Q: What does ML-r²SCAN with HSE06's shift give for amorphous Ta61Bi19Zn11Al9 oxide (remark: a learned potential made the glass; this method failed a lab check)?
A: The estimated Tauc gap is 4.42 eV.